However they are worded, all statements below give machine-learned estimates of the named method's results, not calculations or measurements. Some random noise has been added.

With the estimated r2SCAN functional, the relaxed film-substrate work of separation for the interface between Pt(111) and HfO2(001) (baddeleyite structure) containing 13.3 S atoms per square nanometre (remark: not checked against measurements) works out to 0.2 J/m².
Next is an interstitial Ru atom at the interface between CoSi2 (fluorite type) and Si(111) (remark: an idealized interface), where estimated r2SCAN puts the interface segregation energy at -2.1 eV.
Estimated r2SCAN puts the segregation energy (minimum dopant energy over interface sites minus its energy within the semiconductor) for the Au/Si(001) heterointerface hosting the Zn interstitial (remark: an idealized interface) at -2.8 eV.
Method: estimated r2SCAN+rVV10; property: work of adhesion (energy per area to part the interface into relaxed surfaces, leaving the impurity where the energy is lower); structure: an interface holding 11.9 P atoms per square nanometre between Pt(001) and matlockite-type BiOCl(001) (remark: this method failed a lab check: a work of adhesion's change between two substrates); value: 0.4 J/m².
With the estimated r2SCAN+rVV10 functional, the film-substrate work of separation (including relaxation, with the impurity remaining on the surface where it is more stable) for Co(0001)/rutile-type TiO2(100) with 2.5 atoms/nm² of F between film and substrate (remark: this method failed a lab check: a work of adhesion's change between two substrates) works out to 1.1 J/m2.
Estimated HSE06 neutral binding energy (referenced to the two isolated neutral defects, positive if pairing is favoured) for Nb on the Si sublattice as a nearest neighbour of an interstitial Na atom in Si (Fd-3m): 1.5 eV.
The neutral-pair binding energy for the nearest-neighbour pair of As substituting for S and a single Zr adatom in monolayer WS2, according to estimated HSE06, is 2.50 eV.
As for a dopant-vacancy complex of composition Ga2Sb2V in silicon (remark: all defects neutral), the cumulative binding energy with estimated HSE06 comes out at 6.16 eV.
For the dopant segregation energy (best interface site relative to the semiconductor interior, negative if the interface is preferred) of the Mo_i defect at the buried interface of amorphous Al2O3-covered Si(001) (remark: an idealized interface; a learned potential made the glass), estimated r2SCAN yields 0.43 eV.
Estimated r2SCAN puts the bulk-to-interface transfer energy (dopant energy at the best interface site minus that in the semiconductor) for N on a host lattice site at an interface site in the Y (hcp)/Ge(001) stack (remark: an idealized interface) at -4.1 eV.
Estimated incremental interstitial binding energy for the Zn_i defect bound to a complex of one vacancy and two B on adjoining lattice sites in silicon (remark: all defects neutral) (estimated HSE06): 4.4 eV.
For a single Ru atom replacing Ti and Sb occupying one Ti site on neighbouring sites in rutile TiO2, estimated HSE06 gives the pair binding strength (energy by which the neutral pair lies below its separate neutral constituents) as 2.67 eV.
With estimated r2SCAN, the relaxed interfacial work of separation for the Sn(100)/HfN(001) (rock salt structure) stack with F at 0.58 monolayer coverage between the layers (remark: not checked against measurements) is 0.21 J/m2.
As for Ga on the Si sublattice as a nearest neighbour of an extra N atom between lattice sites in silicon, the pair binding energy (neutral charge states, negative if unbound) with estimated HSE06 comes out at 0.7 eV.
